Machine-learning estimates for known or invented materials:

We ran ML-r²SCAN on ZrRh4Zn2Pd (space group R-3m) and found that its resistivity ρ at 300 K is 21.9 uOhm cm. We ran ML-r²SCAN on Nb2Te5 (space group Pnma, no. 62) and found that its resistivity ρ at 300 K is 178 uOhm cm. We ran ML-r²SCAN on Ca2Sc4BMo3As4 (space group I4/mmm, no. 139) and found that its resistivity ρ at 300 K is 53 uOhm cm. When Mo2FeB2 (space group P4/mbm) is calculated with ML-GGA-PBEsol, the resistivity ρ at 300 K is 32.9 uOhm cm. We ran ML-r²SCAN on Cu4P5Se (space group Pmmn, no. 59) and found that its resistivity ρ at 300 K is 37.7 uOhm cm. We ran ML-r²SCAN on YRuGe (space group P4/nmm, no. 129) and found that its resistivity ρ at 300 K is 49 uOhm cm. We ran ML-r²SCAN on ZnCu3Ag8C4 (space group P63/mmc) and found that its resistivity ρ at 300 K is 12.2 uOhm cm. We ran ML-r²SCAN on Ti3NbBi4 (space group Pm-3m, no. 221) and found that its resistivity ρ at 300 K is 55 uOhm cm. When Co2MnN3 (space group R3m, no. 160) is calculated with ML-GGA-PBEsol, the resistivity ρ at 300 K is 40.7 uOhm cm. When Cs2K12Ce4Sb2O (space group Cmcm, no. 63) is calculated with ML-r²SCAN, the resistivity ρ at 300 K is 49 uOhm cm. We ran ML-r²SCAN on Hf3SiC (space group Cmcm) and found that its resistivity ρ at 300 K is 28.6 uOhm cm. We ran ML-r²SCAN on TaVB2 (space group I-4m2, no. 119) and found that its resistivity ρ at 300 K is 13.7 uOhm cm.